Machine-learning estimates, not calculations

rutile SnO2 in P42/mnm, single H interstitial next to Cu substituting for Sn by surrogate HSE06 -> complex binding energy with E_F at mid-gap 1.53 eV
4H-SiC, Au on Si's site next to interstitial H by estimated HSE06 -> neutral complex dissociation energy 3.22 eV
ceria (CeO2) in Fm-3m, substitutional magnesium on the cerium sublattice next to a vacancy on the oxygen site by ML-predicted HSE06 (remark: shallow levels aren't counted) -> transition level above valence band (0/-1) 3.19 eV
polar orthorhombic HfO2, Sn at a site normally held by Hf immediately neighbouring substitutional Lu on the Hf site by ML-estimated HSE06 -> E_B (neutral) 0.14 eV
sapphire (Al2O3), complex of one F atom in place of a host O atom and an extra Co atom between lattice sites at nearest-neighbour separation by ML-estimated HSE06 (remark: shallow levels aren't counted) -> +1/0 level below the conduction band minimum 1.86 eV
wurtzite AlN in P63mc, Ba on Al's site next to Ca on Al's site by ML-predicted HSE06 -> fixed-charge binding energy (q = -2) -0.34 eV
zinc-blende GaAs in F-43m, N on the As site beside I at an As site by estimated HSE06 -> pair binding energy for a Fermi level at the conduction band's bottom 0.36 eV
bixbyite In2O3, substitutional Fe on the In sublattice beside As at an In site by ML-estimated HSE06 -> binding energy (positive if they attract) (As_In(+2) + Fe_In(+1) → As_In–Fe_In(+3)) -0.26 eV
WS2 in P63/mmc, Pd migration by the interstitial mechanism, bulk 2H, charge 0 by surrogate r2SCAN -> hopping barrier for long-range diffusion 0.93 eV
wurtzite GaN, La_Ga-Ni_Ga pair by estimated HSE06 (remark: shallow levels aren't counted) -> energy of the 0/-1 transition above the valence band top 1.08 eV
C in Fd-3m, complex of arsenic substituting for carbon and a nickel atom at an interstitial site by ML-HSE06 -> fixed-charge binding energy for As_C(+1) + Ni_i(0) → As_C–Ni_i(+1) 0.18 eV
Cu2O in Pn-3m, nearest-neighbor pair of a Zr atom occupying a Cu site and Na on the Cu site by ML-estimated HSE06 -> binding energy (positive if they attract) (Na_Cu(0) + Zr_Cu(+1) → Na_Cu–Zr_Cu(+1)) 0.24 eV
zinc-blende InP, substitutional beryllium on the indium sublattice next to a fluorine interstitial by ML-HSE06 (remark: shallow levels aren't counted) -> transition level above valence band (-1/-2) 0.99 eV
rutile TiO2 in P42/mnm, Be occupying one Ti site with the Ti_O substitutional defect as its nearest neighbour by surrogate HSE06 (remark: shallow levels aren't counted) -> (+4/+2) level measured from the valence band maximum 2.01 eV
zinc-blende SiGe, carbon in place of one silicon atom paired with gallium on the silicon site, an ordered alloy by ML-estimated HSE06 -> stabilization energy of the pair in C_Si(0) + Ga_Si(-1) → C_Si–Ga_Si(-1) 0.09 eV
zircon, ZrSiO4, one Li atom in place of a host Si atom directly beside one Li atom in place of a host Zr atom by ML-estimated HSE06 (remark: shallow levels aren't counted) -> energy of the -1/-2 transition above the valence band top 1.8 eV